Estimates, from a fitted model

For each compound: ML-estimated band gap [electronvolts]; ML-estimated Debye temperature [kelvins]; ML-estimated total thermal conductivity [W/m·K]; ML-estimated low-frequency dielectric constant
RhBr2.4Cl0.6 = 1.52, 161, 1.63, 6.2
K0.8Cs0.2Cu4AsS4 = 2.01, 248, 0.67, 11.0
RbIn5O6 = 2.23, 298, 3.82, 12.2
Tb2Se2O = 2.16, 256, 2.01, 18.0
CsSr0.02Ba0.98AsS4 = 2.94, 168, 0.82, 9.8
Gd4YSbS9 = 1.94, 276, 0.72, 23.1
rhombohedral Na0.3K0.7Be2BO3F2 (R32) = 8.29, 525, 3.11, 5.4
Ba3Er2(PSe4)4 = 2.17, 185, 0.73, 11.4
LaFeSe3 = 0.39, 226, 1.14, 25.2
Sn0.84Sb0.16O2 = 3.87, 524, 26.0, 13.5
SiSbSe2N = 1.94, 202, 2.20, 15.7
Al0.51In0.49CuTe2 = 1.45, 211, 2.98, 10.9
Mg2Sn0.9Si0.1 = 0.38, 358, 4.24, 23.6
La2SiSeO4 = 3.31, 358, 3.03, 15.9
hexagonal MoS0.03Se1.97 (P6_3/mmc) = 1.46, 253, 27.4, 13.7
Cd3As0.79P1.21 = 0.29, 206, 1.78, 22.0
Pb0.08Sr0.92F2 = 8.14, 357, 2.94, 8.1
Be0.2Zn0.8O = 3.88, 490, 13.7, 8.1
Sb1.97Cu0.03S3 = 1.64, 214, 1.19, 75
ClGdSe3O8 = 4.52, 258, 1.34, 9.7
P21/c LiNbBr2O8 = 3.57, 294, 1.35, 14.0
Ta2Ag3Te11As = 0.29, 153, 0.61, 22.0
Si0.6Ge0.4SbAs = 0.67, 257, 3.21, 26.9
WO2.8F0.2 = 3.25, 365, 3.88, 54